These calculated values have been blurred a little, so none is exact

{"formula": "beta-Ga2O3", "sg": "C2/m", "case": "complex of Cl replacing O and Ge replacing Ga (ClO–GeGa)", "xc": "approximate HSE06", "binding energy Eb ((Cl_O-Ge_Ga)^{0} from Cl_O^{+} + Ge_Ga^{+} + 2 e⁻, > 0 is attractive) [eV]": -0.17}
{"formula": "diamond (C)", "case": "B–vacancy pair (BC–VC)", "xc": "approximate HSE06", "binding energy Eb ((B_C-Va_C)^{2-} from B_C^{-} + Va_C^{-}, > 0 is attractive) [eV]": -0.64}
{"formula": "4H-SiC", "case": "complex of As replacing Si and N replacing C (AsSi–NC)", "xc": "approximate HSE06", "binding energy Eb (EF at midgap, > 0 is attractive) [eV]": -1.26}
{"formula": "zinc-blende GaAs", "sg": "F-43m", "case": "In on Ga's site next to Si on Ga's site", "xc": "approximate HSE06", "binding energy Eb (EF at the VBM, > 0 is attractive) [eV]": -0.17}
{"formula": "wurtzite BeO", "case": "complex of a vacant Be site and H at an interstitial site (Va_Be–H_i)", "xc": "approximate HSE06", "binding energy Eb ((Va_Be-H_i)^{+} from Va_Be^{0} + H_i^{+}, > 0 is attractive) [eV]": 1.93}
{"formula": "hexagonal BN", "case": "complex of C replacing B and a N-on-B antisite defect (CB–NB)", "xc": "approximate HSE06", "binding energy Eb (neutral defects, > 0 is attractive) [eV]": 0.41}
{"formula": "monoclinic HfO2", "case": "complex of In replacing Hf and La replacing Hf (InHf–LaHf)", "xc": "approximate HSE06", "remark": "the host may rearrange around In_Hf–La_Hf(+2); the host may rearrange around In_Hf(+1); the host may rearrange around La_Hf(+2)", "binding energy Eb (Fermi level at the host's own trapped hole's level, > 0 is attractive) [eV]": 0.58}
{"formula": "α-Al2O3", "sg": "R-3c", "case": "C on O's site next to Ga on Al's site", "xc": "approximate HSE06", "remark": "C_O–Ga_Al(+6) may not be converged; C_O(+6) may not be converged", "binding energy Eb ((C_O-Ga_Al)^{6+} from C_O^{6+} + Ga_Al^{0}, > 0 is attractive) [eV]": 0.17}